Machine-learning estimates, not calculations

CaZn₂As₂(0001) covered by Cr₂AlC(0001) by ML-predicted r²SCAN+rVV10 (remark: this method failed a lab check: work of separation) => work of separation (WoS) 2.6 J/m²
TiC(100) covered by LaMg(100) by ML-predicted r²SCAN+rVV10 => work of separation (WoS) 2.1 J/m²
Zn(0001) covered by NbTe₄(110) by ML-predicted r²SCAN+rVV10 => work of separation (WoS) 0.5 J/m²
ZrCl₂(0001) covered by GeS(100) by ML-predicted r²SCAN+rVV10 => work of separation (WoS) 0.2 J/m²
PdHg(101) covered by Mn₂Au(103) by ML-predicted r²SCAN+rVV10 => work of separation (WoS) 2.3 J/m²
Fm-3m HfN(100) on Ia-3 Pr2O3(110) by ML-predicted r²SCAN+rVV10 (remark: this method failed a lab check: work of separation) => work of separation (WoS) 1.7 J/m²
Pd₃B(110) covered by Pt(111) by ML-predicted r²SCAN+rVV10 => work of separation (WoS) 3.6 J/m²
YScO₃(100) covered by perovskite CaSnO₃(100) by ML-predicted r²SCAN+rVV10 => work of separation (WoS) 3.4 J/m²
Fm-3m RbI(110) on I41/a CaZnF4(112) by ML-predicted r²SCAN+rVV10 => work of separation (WoS) 0.4 J/m²
P6/mmm YB2(11-20) on P63/mmc CuScO2(10-10) by ML-predicted r²SCAN+rVV10 (remark: this method failed a lab check: work of separation) => work of separation (WoS) 1.3 J/m²
Ge₂As₂Te₅(0001) covered by Ag₂BaSnS₄(010) by ML-predicted r²SCAN+rVV10 => work of separation (WoS) 0.3 J/m²
NbAs(103) covered by Ag(100) by ML-predicted r²SCAN+rVV10 => work of separation (WoS) 1.7 J/m²